At the ML-r2SCAN+rVV10 level, amorphous Si44Sr43B13 oxide (remark: a learned potential made the glass) shows a Young's modulus of 58 GPa. At the ML-r2SCAN+rVV10 with HSE06 band edges level, the LaOBr (001)/CuAu (101) interface shows an electron barrier of 1.8 eV. According to ML-r2SCAN+U+rVV10, the (1-11) facet of triclinic Mg8V15O29(BO3) (P1, No. 1) has an ionization energy of 4.1 eV. According to ML-r2SCAN, tetragonal Ba2AlBi3Ag4 (P-4m2, No. 115) has an estimated band gap of 0.0 eV. At the ML-r2SCAN level, CoSi2 on ZnO(000-1) shows an interface energy of -1.3 J/m². According to ML-r2SCAN with HSE06 band edges, the V_{Pb} defect in monoclinic Pb2Ta2O7 (C2, No. 5) (remark: further charges may be stable) has a transition level above valence band (0/-1) of 0.5 eV. According to ML-r2SCAN+rVV10 with HSE06 band edges, NiAl(110) on CaTiO3(100) (orthorhombic perovskite structure) has an electron barrier of 0.1 eV. At the ML model of a dielectric-dependent hybrid + SOC level, SrSn0.25Zr0.75O3/Pb0.5Sr0.5SnO3, strained to PrScO3 (001) (remark: this method failed a lab check) shows a hole barrier from the first layer into the second of -1.1 eV. At the ML-r2SCAN level, YSb on c-BN(001) shows an interface energy of 3.5 J/m². According to ML-r2SCAN+rVV10, Pna21 MgSiN2(010) on Pm-3m Ca3SnO(100) (remark: this method failed a lab check) has a work of separation of 1.3 J/m². According to ML-r2SCAN, the (0001) facet of trigonal Mn3Fe3Pt6Rh (P3m1, No. 156) has a work function of 4.9 eV. According to ML-r2SCAN+rVV10 with HSE06 band edges, a tetragonal Ni3P (110)/tetragonal Sr2TiO4 (110) stack (remark: this method failed a lab check) has an electron barrier of 0.4 eV. At the ML-r2SCAN+rVV10 level, two-layer SnSiTe (remark: this method failed a lab check) shows a work of separation of 0.33 J/m². According to ML-HSE06, the (100) facet of monoclinic PdPaBr6 (C2/m, No. 12) (from the bulk band edges) has an ionization energy of 7.0 eV. At the ML-r2SCAN with HSE06's shift level, amorphous As25Si22Se53 (remark: a learned potential made the glass; this method failed a lab check) shows an estimated Tauc gap of 2.0 eV. According to ML-r2SCAN+U, LiGaMo3O8 (P3m1) has an electron effective mass of 7 electron masses.